Estimates, from a fitted model

# ML-estimated lattice parameter c [Å]; ML-estimated Debye temperature [K]; ML-estimated nanoindentation hardness [GPa]; ML-estimated tensile modulus [gigapascals]
Re2O (I4/mmm, #139) 5.65 400 12.7 370
CaPt(BiO3)2 (R-3) 11.08 280 5.3 110
K2Tl4Co2O5 (P42/mnm, #136) 7.95 170 2.05 32
Y5Rh3 (P63/mcm, #193) 8.28 200 3.16 52
YZrBi (I4/mmm, #139) 15.87 210 3.10 90
Mn0.98Fe0.02CoGe (P63/mmc, #194) 5.38 380 5.01 160
FMo3NaO6 (R-3, #148) 11.44 410 8.4 130
BaNi2AsTaO8 (R-3, #148) 21.88 380 6.0 130
PbSn0.1Ti0.9O3 (P4mm) 4.602 310 4.80 110
Na0.98Fe0.22Co0.78O2 (R-3m, #166) 18.43 550 7.3 190
Y4Ge2Se3O7 (I41/amd, #141) 9.36 370 5.9 130
NbPCr2O8 (P42/mnm, #136) 6.89 620 13.3 230
GaB2Pd3 (P6/mmm) 5.99 330 7.6 170
K3MnO4 (P4122, #91) 7.95 290 2.25 36
SrAg3.07Si0.93 (I4/mmm, #139) 8.50 220 2.99 77
CeMo2Si2 (I4/mmm, #139) 9.02 360 7.7 190